Estimates for ideal, clean interfaces

Crystal	Functional	Work of separation (WoS) [J m-2]
Li2Te (110) (Fm-3m) on a GaAs (110) (F-43m) substrate	ML-estimated r2SCAN+rVV10	0.38
Pmn21 WTe2(001) on P42/mnm V8N(100)	ML-estimated r2SCAN+rVV10	1.91